Estimated by a model fitted to DFT

α-Al2O3, K_Al-K_i pair
functional: ML-HSE06
remark: shallow levels aren't counted
+3/+2 level, VBM-referenced: 0.04 eV

monoclinic HfO2, Fe at a Hf site paired with interstitial Hf
functional: ML-predicted HSE06
remark: shallow levels aren't counted
-1/-2 charge-state transition energy above the VBM: 5.21 eV

SiC, +1 state of Sn on the Si site paired with a Si vacancy, 4H
functional: ML-predicted HSE06
migration barrier: 6.81 eV

wurtzite AlN [P63mc], substitutional Cl on the N site next to an extra H atom between lattice sites
functional: ML-HSE06
binding energy (positive if they attract) (Cl_N(+2) + H_i(-1) → Cl_N–H_i(+1)): 1.74 eV